# Properties predicted by machine learning for possibly hypothetical materials

Al₄SiO₈ (C2/m, No. 12) | ML-DFT-r2SCAN | direction-averaged phonon thermal conductivity of the isotopically pure crystal at room temperature from the Boltzmann transport equation with r2SCAN: 28 W/m·K
Ag₂CdP₂S₆ (C2/c, No. 15), T = 300 K | ML-r2SCAN+rVV10 | κ_lat without phonon-isotope scattering: 1.0 W/m·K
AlCr(BO₃)₂ (R3̄, No. 148), T = 300 K | ML-r2SCAN+U | κ_lat without phonon-isotope scattering: 37 W/m·K
NaSc2PS2 (R-3m), at 300 K | ML-DFT-r2SCAN | κ_lat without phonon-isotope scattering: 6 W/m·K
Zn5Se4S (I-4), temperature: 300 | ML-DFT-r2SCAN | direction-averaged phonon thermal conductivity of the isotopically pure crystal at room temperature from the Boltzmann transport equation with r2SCAN: 17 W/m·K
Ba₂AuP (Fm3̄m, No. 225), T = 300 K | ML-r2SCAN+rVV10 | κ_lat without phonon-isotope scattering: 1.3 W/m·K
potassium trifluoronickelate (KNiF₃) (Pm3̄m, No. 221), T = 300 K | ML-r2SCAN+U | κ_lat without phonon-isotope scattering: 5 W/m·K
Al₇Cu₃IrRuO₁₈ (P3̄1c, No. 163), T = 300 K | ML-r2SCAN+U | κ_lat without phonon-isotope scattering: 6 W/m·K
Ti2Ta6O11 (P-3m1), temperature: 300 | ML-DFT-r2SCAN | direction-averaged phonon thermal conductivity of the isotopically pure crystal at room temperature from the Boltzmann transport equation with r2SCAN: 16 W/m·K
SrBe₂Al₂N₄ (Cm, No. 8), T = 300 K | ML-DFT-r2SCAN | κ_lat without phonon-isotope scattering: 18 W/m·K
BaSr₂Ca₄Be₈Te₁₅ (R3c, No. 161), T = 300 K | ML-r2SCAN+rVV10 | κ_lat without phonon-isotope scattering: 0.8 W/m·K
ScZnO3Cl (C2/m) | ML-DFT-r2SCAN | direction-averaged phonon thermal conductivity of the isotopically pure crystal at room temperature from the Boltzmann transport equation with r2SCAN: 5 W/m·K